{"formula": "Ni2Sc6Sb(010) slab", "sg": "#15", "xc": "ML-r2SCAN meta-GGA", "surface formation energy [J/m^2]": 1.19}
{"formula": "amorphous Hf0.86Al0.14O1.09N0.56", "xc": "ML-r2SCAN with HSE06's shift", "remark": "a learned potential made the glass; this method failed a lab check", "estimated Tauc gap [eV]": 3.63}
{"formula": "Nd3SbO7", "sg": "#6", "xc": "ML-r2SCAN meta-GGA", "effective mass of a hole (m*h) [m₀]": 3.07}
{"formula": "amorphous La77Hf23 oxynitride with 10% N", "xc": "ML-r2SCAN+rVV10", "remark": "a learned potential made the glass", "volumetric mass density [g/cm³]": 6.90}
{"formula": "BSbO4", "sg": "P21/c", "case": "O vacancy", "xc": "ML-r2SCAN with HSE06 band edges", "remark": "further charges may be stable", "(+1/0) level relative to the valence band maximum [eV]": 2.17}
{"formula": "Sc2PS10", "sg": "P21212", "case": "P and S on each other's sites, charge: 0", "xc": "ML-r2SCAN+rVV10", "close anti-site pair energy [eV]": 3.02}
{"formula": "LiMgSO4F", "sg": "#74", "xc": "ML-HSE06 hybrid DFT", "estimated bandgap energy [eV]": 8.26}
{"formula": "Ta3NpSr2Na3H3S12", "sg": "#12", "xc": "ML-r2SCAN+rVV10", "E_form [eV per atom]": -1.39}
{"formula": "GaNaTe2", "sg": "#122", "xc": "ML-r2SCAN meta-GGA", "clamped-ion permittivity ε∞ computed with the r2SCAN functional": 6.10}
{"formula": "Hf2VAl", "sg": "P4/mmm", "xc": "ML-r2SCAN meta-GGA", "elastic shear modulus [GPa]": 61}
{"formula": "amorphous Zn48Ag36Sn16 oxide", "xc": "ML-r2SCAN+rVV10", "remark": "a learned potential made the glass", "Young modulus [GPa]": 82}
{"formula": "Ag2SiTe3(10-1) slab", "sg": "#14", "xc": "ML-r2SCAN+rVV10", "surface formation energy [J/m^2]": 0.32}